Machine-learning estimates, not calculations

ML-estimated HSE06 gives one Li atom in place of a host La atom in the first coordination shell of I substituting for O in hexagonal La2O3 (remark: shallow levels aren't counted) a transition level above valence band (+3/+1) of 1.13 eV.
ML-predicted HSE06 predicts that a nearest-neighbor pair of lanthanum replacing a hafnium atom and iron replacing a hafnium atom in hafnon, HfSiO4 (remark: shallow levels aren't counted) has a transition level above valence band (-1/-2) of 1.9 eV.
estimated HSE06 gives the Ag_La-B_La pair in rhombohedral perovskite LaAlO3 (remark: shallow levels aren't counted) a +1/0 level, VBM-referenced of 0.57 eV.
ML-HSE06 predicts that a scandium atom occupying an aluminum site paired with an O_i interstitial in α-Al2O3 (remark: shallow levels aren't counted) has a ε(0/-2) above the valence band maximum of 4.1 eV.
surrogate HSE06 gives a complex of F in place of one Te atom and a Re_Zn substitution in ZnTe [F-43m] (remark: shallow levels aren't counted) a transition level above valence band (+1/0) of 1.2 eV.
ML-HSE06 gives the Ta-on-Zn substitution directly beside one Sc atom in place of a host Ga atom in InGaZnO4 [P2/m] (an ordered alloy) (remark: shallow levels aren't counted) a +2/+1 level, VBM-referenced of 2.73 eV.
surrogate HSE06 gives interstitial H paired with Zr substituting for Hf at nearest-neighbour distance in polar orthorhombic HfO2 (remark: shallow levels aren't counted) a ε(+1/-1) − E_V of 3.99 eV.
ML-HSE06 gives the Cd_In substitutional defect as a nearest neighbour of W occupying one In site in CuAu-I ordered InGaAs2 [P-4m2] (an ordered alloy) (remark: shallow levels aren't counted) a transition level for +2/+1 relative to the VBM of 0.32 eV.
ML-HSE06 gives Ga substituting for C paired with a Sn atom occupying a C site in diamond (remark: shallow levels aren't counted) a transition level above valence band (0/-1) of 3.44 eV.
ML-HSE06 predicts that Zr at a site normally held by Ga in the first coordination shell of a single F interstitial in β-Ga2O3 [C2/m] (remark: shallow levels aren't counted) has an energy of the +1/0 transition above the valence band top of 0.83 eV.
surrogate HSE06 predicts that the first-neighbour pair formed by Te on the N sublattice and Re occupying one Al site in wurtzite AlN (remark: shallow levels aren't counted) has a location of ε(+1/0) above the valence band edge of 3.79 eV.
surrogate HSE06 predicts that As at a site normally held by B directly beside the Re_B substitutional defect in zinc-blende BN (remark: shallow levels aren't counted) has a +1/0 level, VBM-referenced of 3.74 eV.
ML-estimated HSE06 predicts that H at an interstitial site next to B occupying one Zr site in Hf0.5Zr0.5O2 in hafnia's polar orthorhombic form, with Hf and Zr in alternate (001) planes (remark: shallow levels aren't counted) has a transition level above valence band (+2/+1) of 0.74 eV.
estimated HSE06 gives As on O's site next to interstitial Cu in rutile (TiO2) (remark: shallow levels aren't counted) a transition level for +4/+2 relative to the VBM of 1.77 eV.
surrogate HSE06 gives P on the Ga sublattice paired with the Cr_i defect at nearest-neighbour distance in zinc-blende GaAs [F-43m] (remark: shallow levels aren't counted) an energy of the +1/0 transition above the valence band top of 0.95 eV.
ML-predicted HSE06 predicts that the 1NN complex of substitutional P on the O site with the In_Zn substitutional defect in wurtzite ZnO (remark: shallow levels aren't counted) has a ε(+2/+1) referenced to the valence band edge of 0.44 eV.
ML-HSE06 predicts that substitutional Sn on the Zr site immediately neighbouring the Zn-on-Zr substitution in m-ZrO2 (remark: shallow levels aren't counted) has an energy of the +1/0 transition above the valence band top of 0.59 eV.
surrogate HSE06 predicts that Se in place of one As atom beside a Mn_B substitution in cubic BAs (remark: shallow levels aren't counted) has an energy of the +1/-1 transition above the valence band top of 1.66 eV.
surrogate HSE06 predicts that Sc occupying one Si site paired with a single Zn atom replacing C at nearest-neighbour distance in 4H-SiC (remark: shallow levels aren't counted) has a 0/-1 level relative to the VBM of 1.21 eV.
ML-HSE06 predicts that the 1NN complex of an extra Ga atom between lattice sites with the Ga interstitial in wurtzite GaN (remark: shallow levels aren't counted) has a thermodynamic charge transition level (+4/+2) from the valence band of 1.23 eV.
surrogate HSE06 predicts that B in place of one Ge atom next to La substituting for Ge in α-quartz GeO2 (remark: shallow levels aren't counted) has a ε(+2/+1) above the valence band maximum of 0.4 eV.
surrogate HSE06 gives Cl on the S site next to a K_i interstitial in 2H-MoS2 [P63/mmc] (remark: shallow levels aren't counted) a +2/+1 thermodynamic level (from VBM) of 0.57 eV.
ML-estimated HSE06 predicts that Sr on Ga's site next to interstitial H in cubic GaP (remark: shallow levels aren't counted) has a location of ε(0/-2) above the valence band edge of 1.92 eV.
ML-HSE06 gives a nearest-neighbor pair of a K_i interstitial and substitutional titanium on the magnesium sublattice in MgO [Fm-3m] (remark: shallow levels aren't counted) a position of the +2/+1 level above the VBM of 4.39 eV.